| Crystal | Space group | Case | Functional | Remark | Result |
|---|---|---|---|---|---|
| K$_6$Zn$_3$Ge$_3$O$_4$N$_4$F$_4$ | I$\bar{4}$ | temperature: 300 | ML-r2SCAN | - | direction-averaged phonon thermal conductivity of the isotopically pure crystal at 300 K from the Boltzmann transport equation with r2SCAN 1.72 W/mK |
| amorphous Sb$_{0.51}$Ge$_{0.27}$Se$_{0.22}$ | - | - | ML-r²SCAN with HSE06's shift | a learned potential made the glass; this method failed a lab check | estimated Tauc gap 0.27 eV |
| amorphous Al56Si44 oxide | - | - | ML-HSE06 | a learned potential made the glass | estimated bandgap energy with band tails included 5.64 eV |
| LaScO3/SrHfO3 on BiScO3(001) | - | - | an ML model of a dielectric-dependent hybrid+SOC | this method failed a lab check | VBM of LaScO$_3$ relative to SrHfO$_3$ 0.54 eV |
| cubic Ni(100) deposited on GdAs(110) (F$\bar{4}$3m) | - | - | ML-r²SCAN+rVV10 with HSE06 band edges | this method failed a lab check; 4f levels left out | n-type barrier height 0.48 eV |
| (100) intermetallic Pd$_5$Ru$_4$ surface | I4/mmm | - | ML-r2SCAN | - | workfunction 4.63 eV |
| amorphous Si80B20 oxynitride with 77% N | - | - | ML-r²SCAN with HSE06's shift | a learned potential made the glass; this method failed a lab check | estimated Tauc gap 4.60 eV |
| copper antimonide (Cu$_3$Sb$_2$) | Cmcm | - | ML-r2SCAN | - | unscreened plasma frequency 6.14 eV |